Surrogate-model predictions

{"compound": "rhombohedral PdCoO2(0001) on a B20 PdGa(100) substrate", "method": "ML-estimated r2SCAN+rVV10", "work of separation [J/m²]": 4}
{"compound": "cubic TaN(100) on a ferroelectric orthorhombic HfO2(100) substrate", "method": "ML-estimated r2SCAN+rVV10", "remark": "this method failed a lab check: work of separation", "work of separation [J/m²]": 2.3}
{"compound": "P63/mmc Ti2GaN(0001) on P63mc GaN(10-10)", "method": "ML-estimated r2SCAN+rVV10", "remark": "this method failed a lab check: work of separation", "work of separation [J/m²]": 3.4}
{"compound": "fcc Cu(110) on an α-Al(110) substrate", "method": "ML-estimated r2SCAN+rVV10", "work of separation [J/m²]": 3.1}
{"compound": "film of Ca(001) on V-terminated V2AlC(0001)", "method": "ML-estimated r2SCAN+rVV10", "remark": "this method has passed no lab check, and failed one on pairs that react", "work of separation [J/m²]": 2.1}
{"compound": "rhombohedral NaInSe2(10-11) on a tetragonal TeO2(100) substrate", "method": "ML-estimated r2SCAN+rVV10", "work of separation [J/m²]": 0.6}
{"compound": "monoclinic CoGe(100) on a trigonal SiO2(10-10) substrate", "method": "ML-estimated r2SCAN+rVV10", "remark": "this method failed a lab check: work of separation", "work of separation [J/m²]": 1.7}
{"compound": "Pnnm CrB4(001) on Fm-3m Pt(100)", "method": "ML-estimated r2SCAN+rVV10", "work of separation [J/m²]": 5}
{"compound": "rhombohedral MnTiO3(0001) on a hexagonal WSe2(0001) substrate", "method": "ML-estimated r2SCAN+rVV10", "work of separation [J/m²]": 0.5}
{"compound": "P-3m1 Ag2BaS2(0001) on P41212 TeO2(101)", "method": "ML-estimated r2SCAN+rVV10", "work of separation [J/m²]": 0.5}
{"compound": "D03 Fe3Si(110) on a tetragonal TiAl3(001) substrate", "method": "ML-estimated r2SCAN+rVV10", "work of separation [J/m²]": 3.7}
{"compound": "trigonal PtSe2(0001) on a tetragonal Hf2Ge(101) substrate", "method": "ML-estimated r2SCAN+rVV10", "work of separation [J/m²]": 1.5}
{"compound": "hexagonal Pd2Ge(10-10) on a fcc Pd(111) substrate", "method": "ML-estimated r2SCAN+rVV10", "work of separation [J/m²]": 3.3}
{"compound": "cubic V3Sn(100) on a Pu2C3-type Y2C3(110) substrate", "method": "ML-estimated r2SCAN+rVV10", "work of separation [J/m²]": 2.9}
{"compound": "orthorhombic Ni2Ge(100) on a tetragonal TiGa3(112) substrate", "method": "ML-estimated r2SCAN+rVV10", "work of separation [J/m²]": 2.7}
{"compound": "cubic Laves phase YPt2(100) on a hexagonal Re(10-10) substrate", "method": "ML-estimated r2SCAN+rVV10", "work of separation [J/m²]": 3.6}
{"compound": "cubic YB12(100) on an orthorhombic Ca2Sn(001) substrate", "method": "ML-estimated r2SCAN+rVV10", "remark": "this method failed a lab check: work of separation", "work of separation [J/m²]": 1.9}
{"compound": "hexagonal Ho(0001) on an orthorhombic Ba2ZnAs2(110) substrate", "method": "ML-estimated r2SCAN+rVV10", "remark": "this method failed a lab check: work of separation", "work of separation [J/m²]": 1.4}
{"compound": "CsCl-type PrHg(100) on a tetragonal PtS(101) substrate", "method": "ML-estimated r2SCAN+rVV10", "remark": "this method failed a lab check: work of separation", "work of separation [J/m²]": 3}
{"compound": "cubic AlP(110) on an orthorhombic MgB7(001) substrate", "method": "ML-estimated r2SCAN+rVV10", "work of separation [J/m²]": 2.1}
{"compound": "tetragonal PaAs2(001) on a cubic SrZrO3(110) substrate", "method": "ML-estimated r2SCAN+rVV10", "remark": "this method failed a lab check: work of separation", "work of separation [J/m²]": 1.6}
{"compound": "α-Ta(100) on a cubic FeRh(110) substrate", "method": "ML-estimated r2SCAN+rVV10", "work of separation [J/m²]": 4}
{"compound": "hexagonal Nd(0001) on a rutile IrO2(110) substrate", "method": "ML-estimated r2SCAN+rVV10", "work of separation [J/m²]": 5.2}
{"compound": "cubic TbHg(111) on a rhombohedral RbLaO2(10-14) substrate", "method": "ML-estimated r2SCAN+rVV10", "remark": "this method failed a lab check: work of separation", "work of separation [J/m²]": 1}
{"compound": "P63/mmc PdTe(10-10) on Pm-3n V3Ge(110)", "method": "ML-estimated r2SCAN+rVV10", "work of separation [J/m²]": 3.7}
{"compound": "zircon-type HfSiO4(101) on a tetragonal BaAl2Te4(100) substrate", "method": "ML-estimated r2SCAN+rVV10", "work of separation [J/m²]": 0.4}
{"compound": "Pm-3m YbIn(111) on P42/mnm IrO2(110)", "method": "ML-estimated r2SCAN+rVV10", "work of separation [J/m²]": 3.3}
{"compound": "monoclinic Co2Al9(001) on a cubic AlSb(100) substrate", "method": "ML-estimated r2SCAN+rVV10", "remark": "this method failed a lab check: work of separation", "work of separation [J/m²]": 2.3}
{"compound": "D03 LaMg3(100) on a tetragonal Ta2B(001) substrate", "method": "ML-estimated r2SCAN+rVV10", "work of separation [J/m²]": 2.5}
{"compound": "P63/mmc MoS2(0001) on I-42m Cu2CdGeTe4(103)", "method": "ML-estimated r2SCAN+rVV10", "work of separation [J/m²]": 0.3}
{"compound": "I4/m Ta4N5(100) on P4/nmm BaHCl(001)", "method": "ML-estimated r2SCAN+rVV10", "remark": "this method failed a lab check: work of separation", "work of separation [J/m²]": 0.7}
{"compound": "Fm-3m Co(111) on Pbcn MgNb2O6(100)", "method": "ML-estimated r2SCAN+rVV10", "remark": "this method failed a lab check: work of separation", "work of separation [J/m²]": 0.7}